Estimates only: a machine-learned model predicted what each named method would give, and no value below is a calculation or measurement. Some random noise has been added.

Density functional theory with ML-predicted r2SCAN+rVV10 puts the work of separation (relaxed separated slabs minus the joined interface, per unit area, with the impurity on its preferred side) for the Au(111)/NbN(001) interface with 13.1 atoms/nm² of S (remark: this method has passed no lab check, and failed one on pairs that react) at 0.4 J/m².
Going by ML-predicted HSE06, the E_bind for neutral defects (positive if bound) for Au at an interstitial site neighboring Li on the Ge site (Au(i)–Li(Ge)) in zinc-blende SiGe (an ordered alloy) should be 3.3 eV.
For the incremental binding energy (separate cluster and interstitial minus the combined complex, all neutral) for an extra Fe atom between lattice sites attached to a vacancy with four P on neighbouring lattice sites in germanium, the ML-predicted HSE06 value is 4.5 eV.
Entry for the complex formed when an extra Pd atom between lattice sites joins a vacancy decorated with three Se on adjacent substitutional sites in silicon-I: ML-predicted HSE06 capture energy (drop in energy on adding one neutral interstitial to the neutral cluster) = 1.5 eV.
Estimated binding energy (positive if they attract) (between neutral defects) for a defect pair of a C substitutional on O and interstitial Cl in monoclinic Ga<sub>2</sub>O<sub>3</sub> (ML-predicted HSE06): 0.7 eV.
ML-predicted HSE06 | barium incorporated on the aluminum sublattice paired with a vacant oxygen site in θ-Al₂O₃ (C2/m) | binding energy (positive if they attract) (between neutral defects) | 6.94 eV
Based on ML-predicted r2SCAN, the segregation energy (best interface site versus semiconductor bulk, negative values favour pile-up) for a substitutional Mg atom at the Si(111) face beneath a layer of YPb₂ (remark: an idealized interface) is estimated at -2.19 eV.
Method: ML-predicted HSE06; property: binding energy for neutral pair from neutral constituents (positive = bound); structure: Si on O's site next to interstitial Ru in tetragonal SrTiO3 (I4/mcm); value: 3.5 eV.
If you need the relaxed work of separation (cost per unit area of detaching the film, with the impurity on the more favourable face) for the Sn(100)/Ni₂B(101) interface after the addition of 11.3 atoms of Cl per square nanometre (remark: not checked against measurements), ML-predicted r2SCAN gives 0.6 J/m².
Note on the complex formed by substitutional Ni on the Sc site and interstitial Na in C-type scandium oxide: binding energy of the complex for neutral pair from neutral constituents (energy cost of separating the pair) with ML-predicted HSE06 is about 1.9 eV.
In this work, the pair binding energy for neutral defects (positive = bound) for the aluminum–tantalum complex (Al_{Si}–Ta_{i}) in zinc-blende SiGe (F-43m, ordered alloy phase) at the ML-predicted HSE06 level is 1.3 eV.
The ML-predicted r2SCAN segregation energy (minimum dopant energy over interface sites minus its energy within the semiconductor) for Al at an interstitial site where IrSn meets Si(001) (remark: an idealized interface) is -2.12 eV.
What does ML-predicted HSE06 give for the binding energy of the complex (energy released on pairing) for neutral pair from neutral constituents of the (Fe_i + Mg_Si) complex in silicon (Si)? 2.0 eV.
Note that the ML-predicted HSE06 binding energy (positive if they attract) (between neutral defects) for a nearest-neighbor S_Se–Va_W pair in 2H-tungsten(IV) selenide (P63/mmc) is about 0.0 eV.
Going by ML-predicted HSE06, the binding energy (positive if they attract) (between neutral defects) for the complex formed by an Au interstitial and a Cu interstitial in monoclinic Ga$_{2}$O$_{3}$ should be about 1.7 eV.
